The following values are all machine-learning estimates of the named functional's results, rather than calculations or measurements. Some random noise has been added.

In ML-HSE06, the defect-pair binding energy associated with germanium containing interstitial Zr and Ag at an interstitial site as nearest neighbours (remark: all defects neutral) is 0.7 eV.
With the ML-HSE06 functional, the association energy (energy released on pairing, with all species neutral) for the nearest-neighbour pair of Pt on the W sublattice and Si on the W sublattice in monolayer WSe2 works out to about 1.8 eV.
Turning to Tl(0001) on rock salt-type ZrC(001) with Al at 0.50 monolayer coverage between them (remark: not checked against measurements), the ML-r2SCAN relaxed work of separation amounts to 1.1 J/m².
[ML-r2SCAN+rVV10] The relaxed separation energy per unit area for the RuAl(110)/W2C(101) (ζ-Fe2N structure) interface with O at a coverage of 0.36 ML (remark: this method has passed no lab check, and failed one on pairs that react) is 2.4 J/m2.
The short answer is that the ML-HSE06 neutral complex binding energy for substitutional Co on the Si site as a nearest neighbour of the Y-on-Si substitution in SiGe (F-43m) is 0.7 eV.
In this work, the binding energy (energy released when two neutral defects form a neutral pair) for bulk 2H-WS2 with one Sb atom in place of a host S atom sitting right next to P substituting for S at the ML-HSE06 level is 0.7 eV.
As for Te at a site normally held by Si at the interface of RhGa on Si(111) (remark: an idealized interface), the solute segregation energy (energy with the dopant at its preferred interface site less that with it in the semiconductor) with ML-r2SCAN comes out at about -1.8 eV.
Entry for an extra Nb atom between lattice sites at the YAu/Si(110) interface (remark: an idealized interface): ML-r2SCAN bulk-to-interface transfer energy (dopant energy at the best interface site minus that in the semiconductor) = -1.9 eV.
Method: ML-HSE06; property: defect binding energy (pair and separate parts all uncharged, positive means bound); structure: Au occupying one Si site immediately neighbouring one Hf atom in place of a host Si atom in β-Si3N4; value: about 0.7 eV.
As for the vanadium interstitial at the interface of CaGe on Ge(110) (remark: an idealized interface), the segregation energy (best interface site versus semiconductor bulk, negative values favour pile-up) with ML-r2SCAN comes out at -1.3 eV.
What does ML-r2SCAN give for the relaxed separation work (lower of the values for leaving the impurity on the film or on the substrate) of CuPd(110) on VN(001) (rock salt structure) with a sheet density of 9.3e14 C atoms per cm² between them (remark: not checked against measurements)? about 1.0 J/m².
Note that the ML-r2SCAN segregation energy (negative when the best interface site is more stable than a site inside the semiconductor) for a substitutional P atom at the junction of ZrIr3 and SiGe(001) (remark: an idealized interface) is -1.21 eV.
The entry for a single Zr vacancy in ZrO2 after capturing an interstitial O atom (remark: all defects neutral) records the ML-HSE06 pairwise binding energy as 3.21 eV.
Turning to Mg(0001) on TiC(001) (rock salt structure) with Ti at 0.50 monolayer coverage between them (remark: this method has passed no lab check, and failed one on pairs that react), the ML-r2SCAN+rVV10 work of separation after relaxation amounts to 1.9 J/m2.
